Estimates, from a fitted model

For each compound: ML-estimated heat of formation [eV per atom]; ML-estimated θ_D [K]; ML-estimated total thermal conductivity [W/(m K)]
SbF₅: -2.26, 234, 2.6
GaCe: -0.65, 233, 5.1
DyLa₂S₂Br₂Cl₃: -2.51, 218, 0.67
Y₄S₃N₂: -2.22, 347, 4.1
TaH₆N₃O (Pbca, no. 61): -0.63, 317, 2.0
BiNaF₄: -2.61, 283, 1.1
Rb₂BaSm₂Cs₄Cl₁₄: -2.49, 155, 0.52
TeS₂: 0.00, 177, 1.8